Estimated by a model fitted to DFT

Crystal  Space group  System  Functional  Result
HfZrO4  Pc  Li on Hf's site next to N on O's site, an ordered alloy  surrogate HSE06 hybrid DFT  binding energy (positive if they attract) (between neutral defects) 4.01 eV
monoclinic HfO2  P2_1/c  interstitial Cu adjacent to a Ta-for-Hf substitution  surrogate HSE06 hybrid DFT  binding energy (positive if they attract) (between neutral defects) 0.66 eV
monoclinic ZrO2  P2_1/c  Sn-for-Zr substitution adjacent to a B-for-Zr substitution  surrogate HSE06 hybrid DFT  binding energy (positive if they attract) (B_Zr(-1) + Sn_Zr(-2) → B_Zr–Sn_Zr(-3)) 0.47 eV
diamond cubic Si  Fd-3m  interstitial Li adjacent to a substitutional Te impurity  ML-HSE06 hybrid DFT  binding energy (positive if they attract) (between neutral defects) 0.43 eV
ZB InP  -  interstitial F adjacent to a P-on-In antisite  ML-estimated HSE06 hybrid DFT  binding energy (positive if they attract) (P_In(0) + F_i(-1) → P_In–F_i(-1)) 0.51 eV
anatase (TiO2)  -  Nb-for-Ti substitution adjacent to a Li-for-Ti substitution  ML-estimated HSE06 hybrid DFT  binding energy (positive if they attract) (Li_Ti(-3) + Nb_Ti(+1) → Li_Ti–Nb_Ti(-2)) 0.38 eV
cubic In2O3  -  S-for-O substitution adjacent to an Al-for-In substitution  ML-HSE06 hybrid DFT  binding energy (positive if they attract) (Al_In(0) + S_O(0) → Al_In–S_O(0)) 0.32 eV
wurtzite GaN  P6_3mc  interstitial Be adjacent to a Sn-for-Ga substitution  ML-HSE06 hybrid DFT  binding energy (positive if they attract) (Fermi level at mid-gap) -1.06 eV
bixbyite Sc2O3  -  W-for-Sc substitution adjacent to a Ca-for-Sc substitution  ML-HSE06 hybrid DFT  binding energy (positive if they attract) (Ca_Sc(-1) + W_Sc(+3) → Ca_Sc–W_Sc(+2)) 0.93 eV
hafnon (HfSiO4)  -  Si self-interstitial adjacent to interstitial K  surrogate HSE06 hybrid DFT  binding energy (positive if they attract) (K_i(+1) + Si_i(-2) → K_i–Si_i(-1)) 1.84 eV
zinc-blende GaAs  F-43m  interstitial Li adjacent to interstitial K  surrogate HSE06 hybrid DFT  binding energy (positive if they attract) (between neutral defects) -0.07 eV
beta-Ga2O3  -  interstitial Be adjacent to a Sn-for-Ga substitution  surrogate HSE06 hybrid DFT  binding energy (positive if they attract) (Fermi level at the host's own trapped hole's level) -0.77 eV
wurtzite AlN  -  N vacancy adjacent to a Mn-for-Al substitution  ML-estimated HSE06 hybrid DFT  binding energy (positive if they attract) (Mn_Al(-1) + v_N(+1) → Mn_Al–v_N(0)) 1.52 eV
rhombohedral LaAlO3  -  interstitial Na adjacent to a Lu-for-Al substitution  surrogate HSE06 hybrid DFT  binding energy (positive if they attract) (Lu_Al(+1) + Na_i(+1) → Lu_Al–Na_i(+2)) 0.03 eV
periclase (MgO)  -  Zn-for-Mg substitution adjacent to a Ge-for-Mg substitution  ML-HSE06 hybrid DFT  binding energy (positive if they attract) (Ge_Mg(+2) + Zn_Mg(0) → Ge_Mg–Zn_Mg(+2)) 0.24 eV
α-Al2O3  R-3c  S-for-O substitution adjacent to a Ge-for-Al substitution  estimated HSE06 hybrid DFT  binding energy (positive if they attract) (Ge_Al(+1) + S_O(0) → Ge_Al–S_O(+1)) 0.55 eV
4H-SiC  P6_3mc  Te-for-C substitution adjacent to an Al-for-Si substitution  ML-estimated HSE06 hybrid DFT  binding energy (positive if they attract) (Al_Si(-1) + Te_C(+2) → Al_Si–Te_C(+1)) 1.36 eV
hexagonal GeO2  -  interstitial Fe adjacent to a Sb-for-Ge substitution  ML-predicted HSE06 hybrid DFT  binding energy (positive if they attract) (Sb_Ge(+1) + Fe_i(0) → Sb_Ge–Fe_i(+1)) 0.36 eV
low quartz (SiO2)  -  Hf-for-Si substitution adjacent to an As-for-O substitution  estimated HSE06 hybrid DFT  binding energy (positive if they attract) (As_O(+1) + Hf_Si(0) → As_O–Hf_Si(+1)) 0.88 eV
α-SnO  P4/nmm  Ga on Sn's site next to Ti on Sn's site  estimated HSE06 hybrid DFT  binding energy (positive if they attract) (between neutral defects) 0 eV
beta-Si3N4  -  interstitial Li adjacent to a Fe-for-Si substitution  surrogate HSE06 hybrid DFT  binding energy (positive if they attract) (Fermi level at the conduction band's bottom) 0.08 eV
rutile SnO2  P4_2/mnm  Sn vacancy adjacent to a Sc-for-Sn substitution  ML-predicted HSE06 hybrid DFT  binding energy (positive if they attract) (Sc_Sn(-1) + v_Sn(-1) → Sc_Sn–v_Sn(-2)) 0.4 eV
diamond-cubic Ge  Fd-3m  Al on Ge's site next to Ti on Ge's site  ML-estimated HSE06 hybrid DFT  binding energy (positive if they attract) (between neutral defects) -0.1 eV